Formula & Symmetry & Case & Theory & Remark & Result \\
\hline
La3Mn4As4P & P4mm & - & ML-DFT-r2SCAN & - & 650 nm reflectance 42.6 % \\
F$_2$H$_{10}$N$_4$S$_2$Si$_{26}$ & #2 & - & ML-r2SCAN+rVV10 & - & V/N 17.0 A^3/atom \\
CaNiSb & #187 & - & ML-r2SCAN+rVV10 & probably metallic, and in good metals electrons carry most of the heat & minimum lattice thermal conductivity 0.666 W/m-K \\
GeIr$_2$Pd$_4$ & #123 & - & ML-DFT-r2SCAN & - & ε$_2$^inter(0.75 eV) 74 \\
Cu$_2$O$_{11}$Ta$_4$ & #11 & - & ML-r2SCAN+U & - & electron m* (∥ c) 1.20 mₑ \\
Ta12Sn3As & Pmmm & - & ML-DFT-r2SCAN & - & 650 nm reflectance 56.2 % \\
Bi$_{12}$Mg$_{12}$S$_{30}$Se$_2$Te$_9$ & #156 & - & ML-r2SCAN+rVV10 and r2SCAN & - & maximum longitudinal piezoelectric stress coefficient 0.94 C m⁻² \\
Al$_9$MnO$_2$Ru$_3$Sc$_3$ & #129 & - & ML-DFT-r2SCAN & - & elastic stiffness constant C$_{13}$ 88 GPa \\
LiSmBr6 & R-3 & - & ML-r2SCAN+rVV10 & 4f moments left out & net magnetization 0.000 μB per atom \\
Rb6SrF8 & Fm-3m & (111) surface & ML-DFT-r2SCAN & - & mean of the two principal surface stresses (tension positive) 0.10 N/m \\
F$_6$GaInNi & #149 & 300 K & ML-r2SCAN+U & - & median group velocity v$_g$ of the heat carriers 1.71 km s⁻¹ \\
Ir$_5$Mn$_2$RuY$_8$Zn$_4$ & #156 & - & ML-DFT-r2SCAN & - & net magnetization 0.001 μB per atom \\